Estimated by a model fitted to DFT

Task: estimate the surrogate HSE06 result for N at an interstitial site next to the Ba-on-Hf substitution in monoclinic HfO2.
Answer: binding energy of the +1 complex 1.99 eV

Task: estimate the ML-predicted HSE06 result for N at an interstitial site with an interstitial F atom as its nearest neighbour in 4H-SiC [P63mc].
Answer: binding energy with pair and constituents neutral 2.77 eV

Q: What does estimated HSE06 give for Fe on Ga's site next to interstitial Cr in hexagonal GaN?
A: The binding energy (positive if they attract) (between neutral defects) is 1.55 eV.